Estimates for ideal, clean interfaces

Within ML-estimated r²SCAN+rVV10, the Sm(0001)/LaRh(111) interface is found to have a work of interfacial separation of 2 J/m².
the Hf3Si2(100)/W2C(010) interface was studied in ML-estimated r²SCAN+rVV10, where its work of interfacial separation equals 4.7 J/m².
Within ML-estimated r²SCAN+rVV10, Pm-3m BaMoO3(100) on P42/mnm MoO2(100) is found to have a work of interfacial separation of 1.8 J/m².
Fd-3m LaMg2(110) on Im-3m Cr(100) was studied in ML-estimated r²SCAN+rVV10, where its work of interfacial separation equals 2.2 J/m².
Within ML-estimated r²SCAN+rVV10, the Y2C(0001)/ScGe(010) interface is found to have a work of interfacial separation of 1.6 J/m².
the Cr(100)/TiB2(0001) interface was studied in ML-estimated r²SCAN+rVV10, where its work of interfacial separation equals 5.6 J/m².
the ZnO(10-10)/NiTiO3(10-11) interface was studied in ML-estimated r²SCAN+rVV10, where its work of interfacial separation equals 1.7 J/m².
Within ML-estimated r²SCAN+rVV10, the TiSi2(010) (Fddd)/hexagonal Co(0001) interface is found to have a work of interfacial separation of 3.9 J/m².